These calculated values have been blurred a little, so none is exact

* monoclinic HfO<sub>2</sub> (No. 14), Hf-site La next to O-site N: approximate HSE06 (remark: La_Hf–N_O(0) has rearranged away from the named sites; the host may rearrange around La_Hf–N_O(0)) (-2/0) transition level above the valence band 2.44 eV